Values estimated by a neural network for known or invented materials (not first-principles results)

With ML-r2SCAN meta-GGA, we obtain for LiNi2SbTe2 (P63/mmc) a bulk modulus of 61 GPa.
With ML-r2SCAN+U, we obtain for Ag3MnO8P2 (P-1) a mh* of 5 mₑ.
Calculations on 4H-SiC(000-1) with a LuB2 overlayer with ML-r2SCAN with HSE06 band edges (remark: this method failed a lab check) yield an Ec − EF at the interface of 1.1 eV.
Calculations on a dilute Hf impurity in uranium (U) (I-43m) with ML-r2SCAN meta-GGA yield a solution energy relative to the elemental solute of 0.1 eV.
Calculations on LaMg2O6Ta (P21) (temperature: 300) with ML-r2SCAN meta-GGA yield an isotopically pure average lattice thermal conductivity at 300 K (r2SCAN, BTE) of 4 W m-1 K-1.
With ML-r2SCAN meta-GGA, we obtain for amorphous Si0.42Al0.35La0.23O1.71 (remark: a learned potential made the glass) an ε(0) of 10.
With ML-r2SCAN+rVV10, we obtain for the (021) surface of BaSe3S4 (P-1) (from the bulk band edges) a VBM depth below vacuum of 5.3 eV.
With ML-r2SCANh, we obtain for BeC2CaO6 (Pca21) a ΔHf of -2.3 eV atom⁻¹.
Calculations on Zr30YIn4CBi18 (P31m) with ML-r2SCAN meta-GGA yield an estimated bandgap of 0.0 eV.
With ML-r2SCAN meta-GGA, we obtain for Ca4InCu2Bi2As4 (C2/m) an intrinsic resistivity at 300 K of 51 micro-ohm cm.
Calculations on MoO24Se3W4 (R-3) with ML-r2SCAN+rVV10 yield an estimated bandgap of 1.9 eV.
Calculations on the B2GeRh5Y2 (012) surface (Pmmm) with ML-r2SCAN meta-GGA yield an adsorption energy E_ads of S at the r2SCAN level of -2.7 eV.
With ML-r2SCAN meta-GGA, we obtain for the AsErSeZn (001) surface (P4/nmm) a ΔE_OH* (r2SCAN) of 0.1 eV.
Calculations on K2Pd3P2 (P-4n2) with ML-r2SCAN meta-GGA yield an unscreened plasma frequency of 2.8 eV.
Calculations on the Au2IrLa5 (010) surface (Pbam) with ML-r2SCAN+rVV10 yield a surface energy γ of 0.9 J m-2.
With ML-r2SCAN meta-GGA, we obtain for HfZrFe10 (Pmmm) an intrinsic resistivity at 300 K of 22 micro-ohm cm.
Calculations on Y8Mg4O3 (Pmma) with ML-r2SCAN meta-GGA yield an estimated bandgap of 0.0 eV.
Calculations on amorphous W71Mo16B13 with ML-r2SCAN meta-GGA (remark: a learned potential made the glass; the modulus is about 15% above a fully relaxed glass's) yield an E-modulus of 237 GPa.
Calculations on FeGaSe3 (R3c) with ML-HSE06 hybrid DFT yield an estimated bandgap of 1.1 eV.
With ML-HSE06 + SOC, we obtain for In0.25Ga0.75As/In0.25Al0.125Ga0.625As on GaAs(001) (remark: this method failed a lab check) a band offset VBM(In0.25Ga0.75As) − VBM(In0.25Al0.125Ga0.625As) of 0.1 eV.
Calculations on a single Ge ↔ Ir site swap in B6C3Ca4Ge2Ir21 (P4mm) (charge: 0) with ML-r2SCAN meta-GGA yield an E_f (close antisite pair) of 2.1 eV.
With ML-r2SCAN+rVV10, we obtain for the Pd2Si(0001) (P-62m)/TiSi2(010) (Cmcm) interface (remark: this method failed a lab check) a work of separation of 3.2 J m-2.
Calculations on CsCaPO4·6H2O (F-43m) with ML-HSE06 hybrid DFT yield an estimated bandgap of 6.6 eV.
With ML-r2SCAN meta-GGA, we obtain for GaNiZn3 (P21/m) a bulk modulus of 108 GPa.